Estimates from a network trained on simulations:

[ML-HSE06] RbMnP2O7 (P21/c): predicted electronic band gap = 3.11 eV
[ML-r2SCAN] Ta5Sb8Se3S5 (R-3m) (remark: without LO-TO splitting): highest Γ-point phonon frequency = 359 cm^-1